Machine-learning estimates, not calculations

| Compound | Method | Remark | Ideal work of separation [J/m²] |
|---|---|---|---|
| tetragonal Nb5Si3 (110) on a cubic ZnTe (110) substrate | ML-estimated r2SCAN+rVV10 | this method failed a lab check: work of separation | 2.06 |
| cubic LaMg (100) on a tetragonal WSi2 (001) substrate | ML-estimated r2SCAN+rVV10 | - | 3.04 |
| Fd-3m ZrMo2(111) on Pnma Fe3C(110) | ML-estimated r2SCAN+rVV10 | - | 4.79 |
| orthorhombic Nb3B4 (001) on a rhombohedral MoS2 (0001) substrate | ML-estimated r2SCAN+rVV10 | this method failed a lab check: work of separation | 1.63 |
| trigonal PdTe2 (0001) on a hexagonal NbN (10-12) substrate | ML-estimated r2SCAN+rVV10 | - | 2.53 |
| trigonal NiTe2 (0001) on an orthorhombic Pt3Ge2 (100) substrate | ML-estimated r2SCAN+rVV10 | - | 1.76 |
| tetragonal ZrSiS (001) on an orthorhombic Co2Si (101) substrate | ML-estimated r2SCAN+rVV10 | - | 1.98 |
| cubic CoSi (100) on a tetragonal Ni3P (100) substrate | ML-estimated r2SCAN+rVV10 | - | 3.61 |
| Fd-3m YRh2(100) on P63/mmc Re(0001) | ML-estimated r2SCAN+rVV10 | - | 3.89 |
| Tl (0001)/Y2Si2O7 (111) (thortveitite type) interface | ML-estimated r2SCAN+rVV10 | this method failed a lab check: a work of adhesion's change between two substrates | 0.49 |
| cubic NdSb (100) on a tetragonal Cu2CdGeTe4 (001) substrate | ML-estimated r2SCAN+rVV10 | this method failed a lab check: work of separation | 0.95 |
| Pnnm PtGe2(010) on Fd-3m Ge(110) | ML-estimated r2SCAN+rVV10 | this method failed a lab check: work of separation | 2.13 |
| cubic ThN (100) on an orthorhombic AlGaN2 (010) [wurtzite (10-10)] substrate | ML-estimated r2SCAN+rVV10 | this method failed a lab check: work of separation | 2 |
| Cmcm ScGe2(021) on P-4m2 InGaP2(100) [zincblende (110)] | ML-estimated r2SCAN+rVV10 | this method failed a lab check: work of separation | 1.47 |
| trigonal Ti2O (01-11) on an orthorhombic RuAl2 (001) substrate | ML-estimated r2SCAN+rVV10 | this method failed a lab check: work of separation | 3.22 |
| tetragonal Mo2N (101) on a tetragonal HgCdTe2 (100) [zincblende (110)] substrate | ML-estimated r2SCAN+rVV10 | this method failed a lab check: work of separation | 2.19 |